Surrogate-model predictions

At the ML-estimated r2SCAN level, interstitial Br atoms, q = +1 in CdTe [F-43m] (zinc-blende) shows a migration barrier of 0.59 eV.
According to ML-predicted r2SCAN, the Fe_Zn-V_Zn pair [0] in ZnTe (zinc-blende) has a long-range migration barrier of 1.39 eV.
At the surrogate HSE06 level, Ti on Hf's site next to W on Hf's site in HfZrO4 [Pc] (an ordered alloy) (remark: shallow levels aren't counted) shows a -2/-4 level relative to the VBM of 5.09 eV.
At the ML-HSE06 level, Al on Si's site next to interstitial Mn in diamond cubic Si [Fd-3m] shows an equilibrium binding energy at mid-gap of 1.04 eV.
According to ML-estimated HSE06, Ag on the Hf site paired with W in place of one Hf atom in ferroelectric orthorhombic HfO2 (remark: shallow levels aren't counted) has a 0/-1 charge-state transition energy above the VBM of 1.53 eV.
At the ML-predicted HSE06 level, the C_B substitutional defect directly beside the Si-on-B substitution in h-BN shows a stabilization energy of the pair in C_B(0) + Si_B(0) → C_B–Si_B(0) of 0.94 eV.
According to ML-DFT-HSE06, a pair made of vanadium in an interstitial position and a missing O atom in alpha-tin monoxide (remark: shallow levels aren't counted) has a transition level above valence band (+3/+2) of 0.41 eV.
At the ML-estimated HSE06 level, substitutional C on the Ga sublattice next to an Y_Ga substitution in wurtzite GaN (remark: shallow levels aren't counted) shows a (+1/0) level measured from the valence band maximum of 3.04 eV.
At the ML-estimated HSE06 level, Fe on the Si sublattice in the first coordination shell of S at a site normally held by N in beta-Si3N4 (remark: shallow levels aren't counted) shows a (0/-1) level measured from the valence band maximum of 2.94 eV.
According to ML-estimated HSE06, an interstitial Co atom and interstitial K on neighbouring sites in 4H-SiC has a reaction energy gain for Co_i(0) + K_i(+1) → Co_i–K_i(+1) of 0.33 eV.
According to ML-estimated HSE06, the Cl_S-V_S pair in bulk 2H-WS2 (remark: shallow levels aren't counted) has a +1/0 charge-state transition energy above the VBM of 0.49 eV.
At the ML-HSE06 level, Ga substituting for Sc and the Be-on-Sc substitution side by side in bixbyite Sc2O3 (remark: shallow levels aren't counted) shows a thermodynamic -1/-3 level above the valence band of 5.36 eV.
At the estimated r2SCAN level, vacancy-mediated Sn_Nb (V_Nb partner) in bcc Nb shows an energy barrier for diffusion (excluding formation) of 1.09 eV.
At the estimated HSE06 level, Mg on La's site next to Y on Al's site in rhombohedral LaAlO3 [R-3c] (remark: shallow levels aren't counted) shows a thermodynamic +2/+1 level above the valence band of 0.09 eV.
At the surrogate HSE06 level, interstitial C next to interstitial K in tetragonal SrTiO3 (remark: shallow levels aren't counted) shows a transition level for +3/+2 relative to the VBM of 2.35 eV.
At the estimated HSE06 level, a complex of a Sc_Zn substitution and interstitial zinc in zinc-blende ZnS shows a fixed-charge binding energy (q = +3) of -0.67 eV.
At the ML-estimated HSE06 level, a complex of a P atom occupying a Si site and a Zn atom occupying a Si site in alpha-quartz SiO2 (remark: shallow levels aren't counted) shows a ε(0/-1) above the valence band maximum of 1.91 eV.
According to surrogate HSE06, a complex of substitutional Al on the In sublattice and a Ga_i interstitial in CuAu-I ordered InGaAs2 [P-4m2] (an ordered alloy) has a binding energy with pair and constituents neutral of 0.31 eV.
According to ML-predicted r2SCAN, Bi substituting Si and migrating via a Si vacancy in NiSi2 (fluorite-type) has a diffusion barrier of 1.91 eV.
According to ML-predicted HSE06, the Na_Cu-S_O pair in Cu2O [Pn-3m] (remark: shallow levels aren't counted) has a transition level for +2/+1 relative to the VBM of 0.08 eV.
According to surrogate HSE06, a single Ga atom replacing Al as a nearest neighbour of O at an interstitial site in wurtzite AlN (remark: shallow levels aren't counted) has a transition level above valence band (0/-2) of 3.08 eV.
At the surrogate HSE06 level, a nearest-neighbor pair of a Cl_O substitution and Cd substituting for Zn in wurtzite ZnO shows a binding energy (positive if they attract) (Fermi level at the conduction band's bottom) of 0.01 eV.
According to ML-estimated HSE06, the Ge_Ga-I_O pair in β-Ga2O3 [C2/m] has a binding energy evaluated at the conduction band's bottom of -0.45 eV.
According to surrogate HSE06, a lutetium atom occupying a gallium site paired with a tin atom occupying a gallium site in zinc-blende GaP has a E_B (neutral) of 0 eV.